Machine-learning estimates, not calculations

Q: What does ML-predicted DFT-HSE06 give for a vanadium dopant on a Si site paired with a P dopant on a Ge site in zinc blende Si0.5Ge0.5 [F-43m] (chemically ordered alloy)?
A: The binding energy Eb for (P(Ge)-vanadium(Si))^1+ from P(Ge)^1+ + vanadium(Si)^0 (energy cost of separating the pair) is 0.35 eV.

Task: estimate the ML-HSE06 result for Sn on Si's site next to a vacancy of Si in α-quartz SiO2 (remark: shallow levels aren't counted).
Answer: E(0/-1) − E_VBM 3.19 eV

Q: What does ML-estimated HSE06 give for iodine in place of one sulfur atom next to scandium substituting for molybdenum in molybdenite (MoS2) [P63/mmc] (remark: shallow levels aren't counted)?
A: The 0/-1 thermodynamic level (from VBM) is 0.22 eV.

Q: What does surrogate HSE06 give for the nearest-neighbour configuration of Si at a site normally held by In and interstitial Na in zinc-blende InP [F-43m]?
A: The reaction energy gain for Si_In(+1) + Na_i(+1) → Si_In–Na_i(+2) is -0.4 eV.